Estimates from a network trained on simulations

## Cr7Mo2N2 (space group No. 227)
ML-GGA-PBEsol results
resistivity at 300 K: 110 μΩ cm

## V3CoAl2C (space group No. 227)
ML-r²SCAN results
resistivity at 300 K: 91 μΩ cm

## Y3Te2S2 (space group No. 12)
ML-r²SCAN results
resistivity at 300 K: 47 μΩ cm

## MgAlHg4 (space group No. 191)
ML-r²SCAN results
resistivity at 300 K: 20.4 μΩ cm

## Ca3As2Sc (space group No. 12)
ML-r²SCAN results
resistivity at 300 K: 72 μΩ cm

## MgZr4Ta5N8 (space group No. 8)
ML-r²SCAN results
resistivity at 300 K: 54 μΩ cm

## ZrFe2Si2 (space group No. 139)
ML-r²SCAN results
resistivity at 300 K: 19.9 μΩ cm

## MnAl3Ge (space group No. 71)
ML-r²SCAN results
resistivity at 300 K: 49 μΩ cm